Estimates, from a fitted model

# ML-estimated Young's modulus [GPa]; ML-estimated heat of formation [eV/atom]; ML-estimated bulk modulus [GPa]
FeC₄N₄H₂ is 30.4 0.16 20
CoHoSb is 132 -0.75 100
ZnCaGe (space group P6₃/mmc, No. 194) is 92 -0.51 56
Zr₁.₀₁Ni₂Sn₁.₉₉ (space group P4₂/mnm, No. 136) is 141 -0.52 130
Al₀.₈Co₆.₃₂Nb₀.₈₃₆P₀.₀₄₄ (space group Pm-3m, No. 221) is 215 -0.17 190
CoPdS₂ is 130 -0.48 120
TbO₃ is 133 -2.45 110
Fe₆Lu₇ is 100 -0.13 90
Nb₂K₂SrO₇ is 135 -2.89 90
Nb2InN is 217 -0.71 180
Ti₀.₆₄In₀.₃₆N (space group Fm-3m, No. 225) is 306 -1.15 200
Gd6Cd7 is 63 -0.39 51
Gd₀.₇₇Hf₀.₂₃C is 186 -0.57 130
Fe₃InN (space group Pm-3m, No. 221) is 244 -0.08 180
Fe₂₃Gd₆ is 142 -0.07 110
Pt0.2W0.8C (space group Fm-3m) is 416 -0.08 370